Estimated by a model fitted to DFT

According to ML-predicted r2SCAN+rVV10, orthorhombic GeAsSe(001) with a monoclinic lutetium pyrosilicate (110) overlayer has a work of interfacial separation of 0.28 J/m².
At the ML-predicted r2SCAN+rVV10 level, hexagonal SrPd$_5$(0001) with a hexagonal ZrNi$_3$(0001) overlayer shows a work of interfacial separation of 4.24 J/m².
According to ML-predicted r2SCAN+rVV10, orthorhombic magnesium orthosilicate (100) with an orthorhombic CaTi$_2$O$_4$(001) overlayer (remark: this method failed a lab check: work of separation) has a work of interfacial separation of 2.19 J/m².
According to ML-predicted r2SCAN+rVV10, orthorhombic silicon disulfide (110) with a cubic platinum(110) overlayer (remark: this method failed a lab check: work of separation) has a work of interfacial separation of 1.04 J/m².
According to ML-predicted r2SCAN+rVV10, cubic cobalt monosilicide (100) with a cubic ErMg(110) overlayer has a work of interfacial separation of 3.29 J/m².
According to ML-predicted r2SCAN+rVV10, P4/mmm NbIr(110) on I-4 Zr3Te(110) has a work of interfacial separation of 4.68 J/m².
At the ML-predicted r2SCAN+rVV10 level, magnesium(0001) on top of strontium stannate (001) (remark: this method failed a lab check: a work of adhesion's change between two substrates) shows a work of separation (WoS) of 2.71 J/m².
According to ML-predicted r2SCAN+rVV10, hexagonal strontium(10$\bar{1}$0) with an orthorhombic hafnium digermanide (010) overlayer has a work of interfacial separation of 2.15 J/m².
According to ML-predicted r2SCAN+rVV10, rhombohedral thallium antimony telluride (0001) with a tetragonal indium(110) overlayer (remark: this method failed a lab check: work of separation) has a work of interfacial separation of 0.42 J/m².
According to ML-predicted r2SCAN+rVV10, tetragonal titanium trialuminide (001) with an orthorhombic molybdenum diphosphide (111) overlayer has a work of interfacial separation of 3.34 J/m².
At the ML-predicted r2SCAN+rVV10 level, cubic molybdenum(110) with a cubic nickel(111) overlayer shows a work of interfacial separation of 5.29 J/m².
At the ML-predicted r2SCAN+rVV10 level, cubic ZrRu(111) with a tetragonal yttrium tetraboride (100) overlayer shows a work of interfacial separation of 3.42 J/m².